These calculated values have been blurred a little, so none is exact

Task: estimate the approximate HSE06 result for Ca replacing a Hf atom paired with Ti at a Hf site in monoclinic HfO2.
Answer: -2/-3 level relative to the VBM 4.64 eV